Surrogate-model predictions

When the Ir (001)/rock salt-structured VC (001) interface is calculated with ML-predicted r²SCAN+rVV10 (remark: this method has passed no lab check, and failed one on pairs that react), the reversible work per unit area to separate the interface into two free surfaces is 3.83 J/m2.
We ran ML-predicted r²SCAN+rVV10 on tetragonal AgLaOS (102) with a delafossite PtCoO2 (01-12) overlayer (remark: this method failed a lab check: work of separation) and found that its work per unit area to separate the interface into two free surfaces is 1.18 J/m2.
When cubic KCl (100) with a cubic HfPdSn (100) overlayer is calculated with ML-predicted r²SCAN+rVV10, the work per unit area to separate the interface into two free surfaces is 0.71 J/m2.
We ran ML-predicted r²SCAN+rVV10 on cubic NaBr (100) with a hexagonal NiSb (10-10) overlayer (remark: this method failed a lab check: work of separation) and found that its work per unit area to separate the interface into two free surfaces is 0.22 J/m2.
When rhombohedral Ba3As2O8 (01-12) with a cubic TaC (100) overlayer is calculated with ML-predicted r²SCAN+rVV10 (remark: this method failed a lab check: work of separation), the work per unit area to separate the interface into two free surfaces is 0.9 J/m2.
When hexagonal InGaO3 (0001) with a monoclinic TaAs2 (10-1) overlayer is calculated with ML-predicted r²SCAN+rVV10 (remark: this method failed a lab check: work of separation), the work per unit area to separate the interface into two free surfaces is 1.25 J/m2.
When delafossite PtCoO2 (01-12) with a tetragonal TiAl3 (001) overlayer is calculated with ML-predicted r²SCAN+rVV10, the work per unit area to separate the interface into two free surfaces is 3.66 J/m2.
We ran ML-predicted r²SCAN+rVV10 on R-3m Y2C(0001) on Pm-3n Mo3Ge(111) and found that its work per unit area to separate the interface into two free surfaces is 2.98 J/m2.
We ran ML-predicted r²SCAN+rVV10 on hexagonal Zr (0001) with a cubic LaCd (110) overlayer and found that its work per unit area to separate the interface into two free surfaces is 2.35 J/m2.
When Pnnm CuSe2(101) on Pm-3m CsBr(110) is calculated with ML-predicted r²SCAN+rVV10 (remark: this method failed a lab check: work of separation), the work per unit area to separate the interface into two free surfaces is 0.26 J/m2.
When cubic LiZn (100) with a cubic MgAg (100) overlayer is calculated with ML-predicted r²SCAN+rVV10, the work per unit area to separate the interface into two free surfaces is 1.8 J/m2.
We ran ML-predicted r²SCAN+rVV10 on rhombohedral Ga2O3 (01-12) with a hexagonal BaAg5 (11-21) overlayer (remark: this method failed a lab check: work of separation) and found that its work per unit area to separate the interface into two free surfaces is 1.24 J/m2.
We ran ML-predicted r²SCAN+rVV10 on CsCl-type NdCd (100) with an antiperovskite Ti3InN (100) overlayer and found that its work per unit area to separate the interface into two free surfaces is 2.42 J/m2.
We ran ML-predicted r²SCAN+rVV10 on PbFCl-type NdSF (001) with a cubic PtP2 (100) overlayer and found that its work per unit area to separate the interface into two free surfaces is 1.21 J/m2.
We ran ML-predicted r²SCAN+rVV10 on Fm-3m ThN(111) on P42/mnm TaO2(100) and found that its work per unit area to separate the interface into two free surfaces is 2.59 J/m2.
We ran ML-predicted r²SCAN+rVV10 on α-Ti3AlC2 (0001) with a tetragonal Hf2Si (101) overlayer and found that its work per unit area to separate the interface into two free surfaces is 3.73 J/m2.
We ran ML-predicted r²SCAN+rVV10 on hexagonal C (0001) with a tetragonal BaNb4O6 (001) overlayer and found that its work per unit area to separate the interface into two free surfaces is 0.78 J/m2.
When cubic CdS (110) with a rhombohedral CuInO2 (01-12) overlayer is calculated with ML-predicted r²SCAN+rVV10, the work per unit area to separate the interface into two free surfaces is 1.11 J/m2.
We ran ML-predicted r²SCAN+rVV10 on the Ir (001)/TiO2-ended cubic perovskite-structured SrTiO3 (001) interface (remark: this method failed a lab check: a work of adhesion's change between two substrates) and found that its reversible work per unit area to separate the interface into two free surfaces is 1.92 J/m2.
We ran ML-predicted r²SCAN+rVV10 on rhombohedral InF3 (10-14) with a cubic ScB12 (110) overlayer (remark: this method failed a lab check: work of separation) and found that its work per unit area to separate the interface into two free surfaces is 3.11 J/m2.
When cubic InAs (110) with a MoSi2-type TaNi2 (001) overlayer is calculated with ML-predicted r²SCAN+rVV10 (remark: this method failed a lab check: work of separation), the work per unit area to separate the interface into two free surfaces is 2.58 J/m2.
We ran ML-predicted r²SCAN+rVV10 on tetragonal Nb4N5 (001) with a cubic YZn (100) overlayer and found that its work per unit area to separate the interface into two free surfaces is 3.36 J/m2.
When rhombohedral B6As (10-11) with an orthorhombic RuSb2 (010) overlayer is calculated with ML-predicted r²SCAN+rVV10, the work per unit area to separate the interface into two free surfaces is 1.64 J/m2.
When rhombohedral Sb2Te3 (0001) with a tetragonal HfO2 (101) overlayer is calculated with ML-predicted r²SCAN+rVV10, the work per unit area to separate the interface into two free surfaces is 0.39 J/m2.
When P2/c MgWO4(110) on P21/m HfS3(001) is calculated with ML-predicted r²SCAN+rVV10, the work per unit area to separate the interface into two free surfaces is 0.34 J/m2.
We ran ML-predicted r²SCAN+rVV10 on cubic C (100) with a hexagonal Mo2GaC (0001) overlayer (remark: this method failed a lab check: work of separation) and found that its work per unit area to separate the interface into two free surfaces is 5.45 J/m2.
When orthorhombic CuTe (001) with a cubic TaN (100) overlayer is calculated with ML-predicted r²SCAN+rVV10, the work per unit area to separate the interface into two free surfaces is 1.2 J/m2.
We ran ML-predicted r²SCAN+rVV10 on tetragonal Pr2O2Te (103) with a rhombohedral KLaS2 (10-14) overlayer and found that its work per unit area to separate the interface into two free surfaces is 0.87 J/m2.
When tetragonal Ba2ZrO4 (001) with a zinc-blende ZnTe (100) overlayer is calculated with ML-predicted r²SCAN+rVV10, the work per unit area to separate the interface into two free surfaces is 0.97 J/m2.
We ran ML-predicted r²SCAN+rVV10 on MAX-phase Ti2GaN (0001) with a cubic BaNbO3 (100) overlayer and found that its work per unit area to separate the interface into two free surfaces is 2.84 J/m2.
We ran ML-predicted r²SCAN+rVV10 on β-W (111) with an orthorhombic PtSi (100) overlayer and found that its work per unit area to separate the interface into two free surfaces is 5.39 J/m2.
We ran ML-predicted r²SCAN+rVV10 on monoclinic Cu2SiS3 (010) with a tetragonal TiAl3 (001) overlayer (remark: this method failed a lab check: work of separation) and found that its work per unit area to separate the interface into two free surfaces is 1.95 J/m2.